# Neural-network predictions for possibly hypothetical materials (not simulated directly)

ML-r2SCAN + SOC run on F6 Fr2 In1 Rb1 [Fm-3m, #225] finished: conduction-band spin splitting = 0 meV
ML-DFT (r2SCAN) run on Zn8Ga2Ni15 [Pm] finished: Im ε_inter at ħω = 0.5 eV = 84
ML-DFT (r2SCAN) run on Er1 Nb5 O14 [Pnma, #62] (remark: 4f levels left out) finished: predicted direct gap E_g^dir = 2.8 eV
ML-DFT (r2SCAN) run on Ba1 C1 Ni9 Pt2 Sn6 [I4/mmm, #139] finished: Young's modulus = 109 GPa
ML-DFT (r2SCAN) run on Ca3 N3 Sr1 [P6₃/m, #176] finished: bulk modulus under hydrostatic loading = 62 GPa
ML-DFT (r2SCAN) run on C1 Gd3 Ge2 Y1 [Immm, #71] finished: imaginary permittivity ε″ at 633 nm = 16
ML-r2SCAN+rVV10 shifted to the HSE06 gap run on C16H14CdN6 [P21/c] finished: refractive index extrapolated to infinite wavelength = 1.9
ML-DFT (r2SCAN) run on BaIn5Si3 [Cmcm] finished: volume-normalized absorption cross section of a small nanosphere in water (700–1350 nm) = 3.6 μm²/μm³
ML-DFT (r2SCAN) run on Au6 Ga1 Na9 Sn4 Th6 [Imm2, #44] finished: density of states at the Fermi energy = 0.37 per eV per atom
ML-DFT (r2SCAN) run on O6 Pb2 Ti1 Zr1 [Cm, #8] finished: thin-film piezo coefficient e31f (max.) = 8 C/m2
ML-DFT (r2SCAN) run on Na5 Nb1 Y6 [Cmmm, #65] finished: largest principal plasma frequency = 2.1 eV
ML-r2SCAN+rVV10 run on Ga2SiO5 [Pnma], at 300 K finished: coherence contribution to lattice thermal conductivity in percent = 6
ML-r2SCAN+rVV10 run on Ca2ZnSbN [P21/m] finished: largest frequency gap in the phonon band structure = 193 1/cm
ML-DFT (r2SCAN) run on Ta2Al3 [Fdd2] finished: density of electronic states at ε_F = 0.48 per eV per atom
ML-r2SCAN+rVV10 run on Cl2 F4 Li1 V1 [I4/mmm, #139] finished: mean sound velocity v_m = 2.3 km s⁻¹
ML-r2SCAN+rVV10 with HSE06 band edges run on P63/mmc Zr(10-11) on P-4m2 InGaP2(100) [zincblende (110)] (remark: this method failed a lab check) finished: hole injection barrier = 1.0 eV
ML-DFT (r2SCAN) run on Ga5 Pd1 U1 [P4/mmm, #123] finished: 12 component of the elastic stiffness tensor in Voigt notation = 38 GPa
ML-DFT (r2SCAN) run on Al3 As2 Co8 La4 Ni3 [I4/mmm, #139] finished: Im ε_inter at ħω = 1 eV = 35
ML-hybrid DFT (HSE06) run on (001)-oriented Ba1 S4 Sc2 surface [Pnma, #62], from the bulk band edges finished: electron affinity χ = 3.7 eV
ML-r2SCAN+U run on La1 O6 Rh1 Ru1 Sr1 [Pm, #6] finished: theoretical density = 7.1 g/cc
ML-DFT (r2SCAN) run on SrMg9Pd3 [C2/m] finished: spectral width of the hyperbolic regime = 0.00 eV
ML-DFT (r2SCAN) run on Ir1 Ni2 Zr3 [C2/m, #12] finished: formation energy with SOC = -0.6 eV/atom
ML-DFT (r2SCAN) run on Pt2 Sc1 [Fd-3m, #227] finished: predicted SOC-corrected band gap = 0.0 eV
ML-DFT (r2SCAN) run on Co8 Y1 Zn3 [R3m, #160] finished: volume-normalized absorption cross section of a small nanosphere in water (400–700 nm) = 16 μm²/μm³
ML-r2SCAN+rVV10 run on Ru(0001) bonded to rutile-structured IrO₂(100) (remark: this method failed a lab check) finished: adhesion work (no more than twice the surface energy of the metal) = 3.6 J/m^2
ML-r2SCAN+rVV10 and r2SCAN run on Ag2 Cd1 S1 Se3 Si1 [Cm, #8] finished: wavenumber of the most intense infrared band = 463 1/cm
ML-r2SCAN+U run on Co1 Nb1 O6 Y2 [P2₁/c, #14] finished: predicted logarithmic volume derivative of the minimum direct bandgap = 1.3 eV
ML-r2SCAN+rVV10 shifted to the HSE06 gap run on Ga1 S9 Y5 [P-1, #2] finished: direct absorption onset at α = 1 μm⁻¹ = 3.3 eV
ML-DFT (r2SCAN) run on Er16Zn7Hg [Cmmm] finished: B/G ratio = 1.8
ML-DFT (r2SCAN) run on Zn4Ga4Mn [I4/mmm] finished: ω_p,min = 6.5 eV
ML-r2SCAN+rVV10 run on Br4 Cs1 O1 Pa1 [C2/m, #12] finished: predicted direct gap E_g^dir = 2.6 eV
ML-DFT (r2SCAN) run on As4 Hf3 Os4 [Pm, #6] finished: characteristic Debye temperature Θ = 310 K